Machine-learning estimates for possibly hypothetical materials (not simulated directly):

ML-r²SCAN predicts that Sr3Ca3Ga16Co3Ru3 (space group P3) has an interband ε2 (5 eV) of 7.7.